# Learned estimates of DFT results (not first-principles results)

At the ML-r2SCAN+rVV10 with HSE06 band edges level, VN(100) deposited on B6P(01-12) (remark: this method failed a lab check) shows an electron barrier of 1.5 eV.
At the ML-r2SCAN+rVV10 with HSE06 band edges level, HfTe3(10-1) deposited on SrTa4O11(11-20) (remark: this method failed a lab check) shows an electron barrier of 1.4 eV.
According to ML-r2SCAN+rVV10 with HSE06 band edges, Rh(100) deposited on CaPtO3(001) (remark: this method failed a lab check) has an electron barrier of 1.7 eV.
At the ML-r2SCAN+rVV10 with HSE06 band edges level, WB(001) deposited on ScPtSb(110) (remark: this method failed a lab check) shows an electron barrier of 0.7 eV.
At the ML-r2SCAN+rVV10 with HSE06 band edges level, Im-3m Na(100) on F-43m CdS(100) (remark: this method failed a lab check) shows an electron barrier of -0.1 eV.
According to ML-r2SCAN+rVV10 with HSE06 band edges, MnIr(101) deposited on Bi2Te2S(0001) (remark: this method failed a lab check) has an electron barrier of -0.8 eV.
According to ML-r2SCAN+rVV10 with HSE06 band edges, Im-3m Nb(110) on I-4 ZnAl2Te4(100), fit 2 (remark: this method failed a lab check) has an electron barrier of 1.4 eV.
According to ML-r2SCAN+rVV10 with HSE06 band edges, Co2AlSi2(01-11) deposited on Fe3Al2Si3(001) (remark: this method failed a lab check) has an electron barrier of 0.8 eV.
According to ML-r2SCAN+rVV10 with HSE06 band edges, Fm-3m Ag(110) on R-3m GeSb2Te4(0001) (remark: this method failed a lab check) has an electron barrier of -0.2 eV.
According to ML-r2SCAN+rVV10 with HSE06 band edges, MnPt(110) deposited on SrTiO3(110) (remark: this method failed a lab check) has an electron barrier of 0.2 eV.
According to ML-r2SCAN+rVV10 with HSE06 band edges, Fm-3m ScB12(110) on F-43m SiGe(110) (remark: this method failed a lab check) has an electron barrier of 0.7 eV.
At the ML-r2SCAN+rVV10 with HSE06 band edges level, NbRu(101) deposited on LaOCl(001) (remark: this method failed a lab check) shows an electron barrier of 1.3 eV.
According to ML-r2SCAN+rVV10 with HSE06 band edges, ScAl3(100) deposited on tetragonal HfO2(001) (remark: this method failed a lab check) has an electron barrier of 1.3 eV.
According to ML-r2SCAN+rVV10 with HSE06 band edges, SiTe2(0001) deposited on AlNbO4(110) (remark: this method failed a lab check) has an electron barrier of 2.1 eV.
According to ML-r2SCAN+rVV10 with HSE06 band edges, NbPd3(001) deposited on Rb3AuO(100) (remark: this method failed a lab check) has an electron barrier of -0.1 eV.
According to ML-r2SCAN+rVV10 with HSE06 band edges, Fm-3m Th(100) on Fd-3m C(111) (remark: this method failed a lab check) has an electron barrier of 4.1 eV.
At the ML-r2SCAN+rVV10 with HSE06 band edges level, YSe(100) deposited on ThCl4(001) (remark: this method failed a lab check) shows an electron barrier of 0.4 eV.
According to ML-r2SCAN+rVV10 with HSE06 band edges, Pm-3m TbHg(111) on Fm-3m K2Se(111) (remark: this method failed a lab check; 4f levels left out) has an electron barrier of -0.1 eV.
At the ML-r2SCAN+rVV10 with HSE06 band edges level, HoAs(100) deposited on Ba3V2O8(0001) (remark: this method failed a lab check; 4f levels left out) shows an electron barrier of 1.1 eV.
According to ML-r2SCAN+rVV10 with HSE06 band edges, P63/mmc VP(10-10) on Fm-3m Rb2O(111), fit 3 (remark: this method failed a lab check) has an electron barrier of 2.0 eV.
At the ML-r2SCAN+rVV10 with HSE06 band edges level, TiAl3(001) deposited on hexagonal BN(0001) (remark: this method failed a lab check) shows an electron barrier of 2.3 eV.
At the ML-r2SCAN+rVV10 with HSE06 band edges level, LaSn3(110) deposited on Li3Sb(100) (remark: this method failed a lab check) shows an electron barrier of 0.8 eV.
According to ML-r2SCAN+rVV10 with HSE06 band edges, I4/mmm ZrH2(101) on P63/mmc WSe2(0001) (remark: this method failed a lab check) has an electron barrier of 0.4 eV.
According to ML-r2SCAN+rVV10 with HSE06 band edges, Au(100) deposited on HfSe3(001) (remark: this method failed a lab check) has an electron barrier of 0.2 eV.